Properties predicted by machine learning.

ML-r²SCAN run on a-ZnO-Ga2O3-In2O3 (15.8 mol% Ga2O3 and 10.8 mol% In2O3, balance ZnO) (remark: a learned potential made the glass) finished: ε(0) = 13.0
ML-r²SCAN run on a-S71P19In10 (remark: a learned potential made the glass) finished: ε(0) = 8.8
ML-r²SCAN run on amorphous Mg47Y30Zr23 oxide (remark: a learned potential made the glass) finished: ε(0) = 16.9
ML-r²SCAN run on a-Se61Sb22Bi10Te7 (remark: a learned potential made the glass) finished: ε(0) = 27.9
ML-r²SCAN run on a-Si0.63Ge0.37O1.77N0.15 (remark: a learned potential made the glass) finished: ε(0) = 4.81
ML-r²SCAN run on a-HfO2-TiO2-Sc2O3 (molar ratio 71:21.5:7.5) (remark: a learned potential made the glass) finished: ε(0) = 21.0
ML-r²SCAN run on a-Ta2O5-HfO2-Al2O3 (molar ratio 38.4:55.1:6.5) (remark: a learned potential made the glass) finished: ε(0) = 17.2
ML-r²SCAN run on a-Al2O3-SiO2-B2O3 (molar ratio 36.8:52.9:10.3) (remark: a learned potential made the glass) finished: ε(0) = 5.65